Rough figures, taken from calculations and perturbed at random

[approximate HSE06] beta-Ga2O3 [C2/m], Fe atom occupying a Ga site next to a Li atom at an interstitial site: ε(+1/0) referenced to the valence band edge = 3.11 eV
[approximate HSE06] monoclinic HfO2 [P21/c], La on Hf's site next to S on O's site (remark: a level of La_Hf–S_O may be missing): thermodynamic +1/-1 level above the valence band = 2.09 eV
[approximate HSE06] monoclinic ZrO2, vacant Zr site (remark: the host may rearrange around v_Zr(0); the host may rearrange around v_Zr(-1); v_Zr can rearrange into a lower defect): 0/-1 level relative to the VBM = 2.35 eV
[approximate HSE06] α-Al2O3, Al vacancy (remark: the host may rearrange around v_Al(+1); v_Al can rearrange into a lower defect): ε(+1/0) − E_V = 1.4 eV
[approximate HSE06] HfZrO4 [Pc], W at a site normally held by Hf directly beside a vacant Hf site, an ordered alloy (remark: W_Hf–v_Hf(-4) may not be converged; W_Hf–v_Hf(-5) may not be converged; W_Hf–v_Hf can rearrange into a lower defect; a level of W_Hf–v_Hf may be missing): transition level above valence band (-4/-5) = 5.2 eV
[approximate HSE06] quartz (SiO2) [P3221], complex of a N_O substitution and substitutional Zr on the Si sublattice: transition level above valence band (+1/0) = 1.39 eV